Estimates, from a fitted model

Table. ML-estimated enthalpy of formation from the elements [eV/atom].
Tl2NaCeBr6, -1.6
Mo0.85Tb0.15C1.007, -0.22
TmBe5, -0.21
IrPt2S6, -0.42
CsAs3, -0.32
Ge0.9Ti0.1, -0.11
Ga4ZrO8, -2.6
ZrHf2Fe, -0.19
SO5, -0.40
Tl3AgS2, -0.30
Ta3Cu, 0.02
FeHgO2, -1.1
La3Rh2, -0.67
Co2SnS4, -0.52
Sb2O2(SeO4), -1.3
HfFe (Pm-3m, no. 221), -0.29
Pd2Ni3, -0.04
Sm2AlBiO6, -3.0
La3Pt, -0.69
ZnGa (Pbca, no. 61), -0.06
Nb2SeO8, -2.0
CsCaPO4 (cesium calcium orthophosphate), -3.0
Li4Ir3W4C3O23, -1.8
BaTaN2, -1.3